# Values estimated by a neural network

The Mn_Be defect in lanthanum beryllium aluminum sulfide (La3BeAlS7) (#173) (in the growth that favours it most) was studied in ML-r²SCAN with HSE06 band edges (remark: further charges may be stable), where its defect formation energy E^f for a mid-gap Fermi level equals -0.21 eV.

The Pd_Ga defect in gallium tantalate (#30) was studied in an ML model of the study of a defect (r²SCAN, against HSE06's band edges) (remark: further charges may be stable), where its ΔH_f of the defect at E_F = E_VBM + E_g/2 in its most favorable growth limit equals 1.06 eV.

The Sb_Si defect in TlScSiSeS3 (#19) was studied in an ML model of the study of a defect (r²SCAN+rVV10, against HSE06's band edges) (remark: further charges may be stable), where its ΔH_f of the defect at E_F = E_VBM + E_g/2 in its most favorable growth limit equals 1.13 eV.

Within ML-r²SCAN with HSE06 band edges, O on S's site in TlAlGeS3 (P21/m) (in the growth that favours it most) (remark: further charges may be stable) is found to have a defect formation energy E^f for a mid-gap Fermi level of 1.00 eV.

Within ML-r²SCAN with HSE06 band edges, the W_Ta defect in strontium tantalum nitride (Sr2TaN3) (#15) (in the growth that favours it most) (remark: further charges may be stable) is found to have a defect formation energy E^f for a mid-gap Fermi level of -0.28 eV.

The Mg_Ca defect in calcium yttrium sulfide (CaY2S4) (#62) (in the growth that favours it most) was studied in ML-r²SCAN with HSE06 band edges (remark: further charges may be stable), where its defect formation energy E^f for a mid-gap Fermi level equals 0.64 eV.

Y on Cu's site in Cu2YScTe4 (I-42m) (in the growth that favours it most) was studied in ML-r²SCAN+rVV10 with HSE06 band edges (remark: further charges may be stable), where its defect formation energy E^f for a mid-gap Fermi level equals 2.67 eV.

The H_i defect in bismuth triiodide (#162) (in the growth that favours it most) was studied in ML-r²SCAN+rVV10 with HSE06 band edges (remark: further charges may be stable), where its defect formation energy E^f for a mid-gap Fermi level equals 1.75 eV.

Within ML-r²SCAN with HSE06 band edges, the Rh_O defect in zinc indate (#227) (in the growth that favours it most) (remark: further charges may be stable) is found to have a defect formation energy E^f for a mid-gap Fermi level of 2.31 eV.

Within ML-r²SCAN with HSE06 band edges, the O_Se defect in Bi3SbSe6 (#8) (in the growth that favours it most) (remark: further charges may be stable) is found to have a defect formation energy E^f for a mid-gap Fermi level of 0.87 eV.

The Mn_i defect in dimagnesium carbide (#225) was studied in an ML model of the study of a defect (r²SCAN, against HSE06's band edges) (remark: further charges may be stable), where its ΔH_f of the defect at E_F = E_VBM + E_g/2 in its most favorable growth limit equals 3.06 eV.

Within ML-r²SCAN with HSE06 band edges, the Ge_In defect in indium tellurate (#150) (in the growth that favours it most) (remark: further charges may be stable) is found to have a defect formation energy E^f for a mid-gap Fermi level of -0.42 eV.

Within an ML model of the study of a defect (r²SCAN+rVV10, against HSE06's band edges), F on Te's site in MgCd3Te4 (P-43m) (remark: further charges may be stable) is found to have a ΔH_f of the defect at E_F = E_VBM + E_g/2 in its most favorable growth limit of 2.06 eV.

Within ML-r²SCAN with HSE06 band edges, the Al_i defect in SrCuTeF (#129) (in the growth that favours it most) (remark: further charges may be stable) is found to have a defect formation energy E^f for a mid-gap Fermi level of 4.83 eV.

The F_S defect in barium praseodymium manganese sulfide (BaPr2MnS5) (#140) (in the growth that favours it most) was studied in ML-r²SCAN+rVV10 with HSE06 band edges (remark: further charges may be stable), where its defect formation energy E^f for a mid-gap Fermi level equals 0.17 eV.

Within ML-r²SCAN+rVV10 with HSE06 band edges, the Se_Bi defect in bismuth selenide (#62) (in the growth that favours it most) (remark: further charges may be stable) is found to have a defect formation energy E^f for a mid-gap Fermi level of 0.81 eV.

C on As's site in Ag3AsS4 (Pmn21) (in the growth that favours it most) was studied in ML-r²SCAN with HSE06 band edges (remark: further charges may be stable), where its defect formation energy E^f for a mid-gap Fermi level equals 1.58 eV.

N on Si's site in KSi2P3 (C2/c) was studied in an ML model of the study of a defect (r²SCAN, against HSE06's band edges) (remark: further charges may be stable), where its ΔH_f of the defect at E_F = E_VBM + E_g/2 in its most favorable growth limit equals 3.22 eV.

Interstitial Cl in Ag2HgGeTeSe3 (Cm) was studied in an ML model of the study of a defect (r²SCAN+rVV10, against HSE06's band edges) (remark: further charges may be stable), where its ΔH_f of the defect at E_F = E_VBM + E_g/2 in its most favorable growth limit equals 1.47 eV.

Within ML-r²SCAN with HSE06 band edges, the V_S defect in Co3AsS4 (#121) (in the growth that favours it most) (remark: further charges may be stable) is found to have a defect formation energy E^f for a mid-gap Fermi level of 1.84 eV.

Within an ML model of the study of a defect (r²SCAN+rVV10, against HSE06's band edges), Tb on Ba's site in Ba4In2Te2Se5 (P4/mbm) (remark: further charges may be stable) is found to have a ΔH_f of the defect at E_F = E_VBM + E_g/2 in its most favorable growth limit of 0.87 eV.

The N_Se defect in AgInTeSe (#9) (in the growth that favours it most) was studied in ML-r²SCAN+rVV10 with HSE06 band edges (remark: further charges may be stable), where its defect formation energy E^f for a mid-gap Fermi level equals 3.17 eV.

The Li_Cd defect in beryllium cadmium sulfide (BeCd3S4) (#3) was studied in an ML model of the study of a defect (r²SCAN+rVV10, against HSE06's band edges, with one trapped carrier's self-interaction removed) (remark: further charges may be stable), where its ΔH_f of the defect at E_F = E_VBM + E_g/2 in its most favorable growth limit equals 0.12 eV.

Within ML-r²SCAN+rVV10 with HSE06 band edges, the Rb_Ba defect in barium yttrium silver selenide (BaYAgSe3) (#63) (in the growth that favours it most) (remark: further charges may be stable) is found to have a defect formation energy E^f for a mid-gap Fermi level of -0.41 eV.

Within ML-r²SCAN with HSE06 band edges, the Ce_Ba defect in barium cerium oxide (Ba2Ce2O5) (#12) (in the growth that favours it most) (remark: further charges may be stable) is found to have a defect formation energy E^f for a mid-gap Fermi level of -0.10 eV.

The Co_Fe defect in Fe4TeSe3 (#38) (in the growth that favours it most) was studied in ML-r²SCAN with HSE06 band edges (remark: further charges may be stable), where its defect formation energy E^f for a mid-gap Fermi level equals 0.47 eV.

The N_S defect in platinum(II) sulfide (#84) (in the growth that favours it most) was studied in ML-r²SCAN with HSE06 band edges (remark: further charges may be stable), where its defect formation energy E^f for a mid-gap Fermi level equals 3.50 eV.

Within ML-r²SCAN with HSE06 band edges, the H_i defect in sodium strontium protactinium oxide (Na3Sr2PaO6) (#12) (in the growth that favours it most) (remark: further charges may be stable) is found to have a defect formation energy E^f for a mid-gap Fermi level of 0.95 eV.

As vacancy in Ba2GeAs4S10 (P42/mbc) (in the growth that favours it most) was studied in ML-r²SCAN+rVV10 with HSE06 band edges (remark: further charges may be stable), where its defect formation energy E^f for a mid-gap Fermi level equals 1.05 eV.

Within ML-r²SCAN with HSE06 band edges, Pb on Bi's site in Bi4V2O11 (P-1) (in the growth that favours it most) (remark: further charges may be stable) is found to have a defect formation energy E^f for a mid-gap Fermi level of 0.42 eV.

The H_i defect in Cu2CdSnSe3S (#8) was studied in an ML model of the study of a defect (r²SCAN, against HSE06's band edges) (remark: further charges may be stable), where its ΔH_f of the defect at E_F = E_VBM + E_g/2 in its most favorable growth limit equals 1.27 eV.

Within ML-r²SCAN with HSE06 band edges, the Pm_Pt defect in PtTl6Ge2O9 (#225) (in the growth that favours it most) (remark: further charges may be stable) is found to have a defect formation energy E^f for a mid-gap Fermi level of 2.59 eV.